Estimated by a model fitted to DFT

| crystal | space group | case | method | remark | +2/+1 level, VBM-referenced [eV] |
|---|---|---|---|---|---|
| α-Al2O3 | R-3c | substitutional Fe on the Al site immediately neighbouring K at a site normally held by Al | ML-estimated HSE06 | shallow levels aren't counted | 0.44 |